Rough figures, taken from calculations and perturbed at random.

Note that the approximate PBE0 pair binding energy for F_O^• + V_O^× -> (F_O–V_O)^• (isolated defects minus complex) for a V_O-F_O pair in rutile germanium dioxide is about 0.46 eV.
The table lists the approximate DFT (r2SCAN) grain boundary segregation free energy for molybdenum containing dissolved yttrium at 550 kelvin as -1.23 eV.
Approximate hybrid DFT (HSE06) | a complex of silicon-site vanadium and silicon-site gallium in 4H-silicon carbide | pair binding energy for Fermi energy at the conduction band edge (isolated defects minus complex) | -0.88 eV
Checked the approximate r2SCAN (VASP, unrelaxed) electron SBH shift for the sulfur dopant replacing germanium at site 7 of plane 1, next to 3 Ti, 2 Ge and 1 Si atoms, in an amorphous Ti0.50(Si,Ge)0.50 contact to Si0.5Ge0.5 (wide sample 3) and got about 0.1 eV.
In approximate hybrid DFT (HSE06), the ΔE (interstitial in Si0.75Ge0.25 interior minus main interface site) associated with O as an interstitial at the interface of Si on Si0.75Ge0.25(001) (1.66×10¹⁴ per cm²) (remark: the alloy is an ordered stand-in; a nearly equal site gives another shift) is 0.0 eV.
Using approximate r2SCAN+rVV10 with HSE06 band edges, we find that the ΦBn for Ni(111) on TiO2(101) (anatase structure) is about -0.05 eV.
The table lists the approximate DFT (r2SCAN) ε(2+/+) − Ev for a Sr_Hf-C_O pair in monoclinic hafnium oxide (remark: the host may rearrange around C_O–Sr_Hf(+1)) as 2.38 eV.
With the approximate hybrid DFT (HSE06) functional, the pair binding energy for neutral defects (isolated defects minus complex) for a Sn_Hf-S_O pair in monoclinic hafnium oxide (remark: a level of S_O–Sn_Hf may be missing) works out to 0.2 eV.
For the VBO (Cd0.75Mg0.25S relative to Zn0.3125Cd0.6875Se0.875Te0.125) for the CdxMg1−xS (x = 0.75)/Zn0.3125Cd0.6875Se0.875Te0.125 heterojunction (substrate: InP(110)), the approximate HSE06 + SOC value is -0.97 eV.
According to approximate r2SCAN+rVV10, the interfacial work of separation for P63/mmc InGaO3(0001) on Fd-3m Si(111) equals 2.58 J/m².
In approximate PBE0, the ε(-/2-) − Ev associated with a V_Al-Hf_Al pair in theta-alumina is 2.30 eV.
The approximate PBE0 pair binding energy for Mg_B′ + H_i^• -> (Mg_B–H_i)^× (isolated defects minus complex) for a H_i-Mg_B pair in h-boron nitride is about 3.22 eV.
